Surrogate-model predictions

Crystal; Theory; Work of separation W_sep [J/m^2]
RuAl2(101)/GaS(0001) stack; ML-predicted r2SCAN+rVV10; 0.46